Machine-learning estimates for real and hypothetical materials.

formula	functional	remark	static relative permittivity
amorphous 60.4ZnO–35.4GeO2–4.2In2O3 (mol%)	ML-r2SCAN	a learned potential made the glass	11.5
a-ScO0.913N0.391	ML-r2SCAN	a learned potential made the glass	22.9
a-Si0.61Mg0.39O1.151N0.306	ML-r2SCAN	a learned potential made the glass	7.44
amorphous Si40Mg31N29 oxide	ML-r2SCAN	a learned potential made the glass	6.51
amorphous P15Se63S22	ML-r2SCAN	a learned potential made the glass	7.8
amorphous 76.4WO3–12.4P2O5–11.2TiO2 (mol%)	ML-r2SCAN	a learned potential made the glass	10.3
amorphous 81.9HfO2–6.4Al2O3–11.7SrO (mol%)	ML-r2SCAN	a learned potential made the glass	16.9
amorphous Sn75Ga13Y12 oxide	ML-r2SCAN	a learned potential made the glass	14.7
amorphous Si76B15Mg6Ge3 oxide	ML-r2SCAN	a learned potential made the glass	4.03
amorphous Ti42Hf34Cr24 oxide	ML-r2SCAN	a learned potential made the glass	21.0
amorphous Ta30La26Ti24W20 oxide	ML-r2SCAN	a learned potential made the glass	19.4
amorphous Co43Si41Zr16 oxide	ML-r2SCAN	a learned potential made the glass	9.1
amorphous 46.1SiO2–19.7Al2O3–11.8B2O3–22.4CaO (mol%)	ML-r2SCAN	a learned potential made the glass	6.31
amorphous Si79H10W11 at 2.337 g/cm³	ML-r2SCAN	a learned potential made the glass	17.6
a-Zn57Ni25H18 (mass density 2.322 g cm⁻³)	ML-r2SCAN	a learned potential made the glass	16.3
amorphous H73B27 oxynitride with 49% N	ML-r2SCAN	a learned potential made the glass	5.09
a-Sb18Se39Ge43	ML-r2SCAN	a learned potential made the glass	25.0
amorphous Si60Ta36B4 oxynitride with 56% N	ML-r2SCAN	a learned potential made the glass	11.6
a-Ge41Sb20Zr30Se9	ML-r2SCAN	a learned potential made the glass	22.8
amorphous 78.8ZnO–19.4Ga2O3–1.8In2O3 (mol%)	ML-r2SCAN	a learned potential made the glass	12.2
amorphous 67SiO2–17GeO2–13ZnO–3TiO2 (mol%)	ML-r2SCAN	a learned potential made the glass	4.96
amorphous Al44Hf34Ti14Ge8 oxide	ML-r2SCAN	a learned potential made the glass	14.2
amorphous 73Ga2O3–27Al2O3 (mol%)	ML-r2SCAN	a learned potential made the glass	10.5
amorphous 54.1MgO–37.8SiO2–8.1Al2O3 (mol%)	ML-r2SCAN	a learned potential made the glass	7.7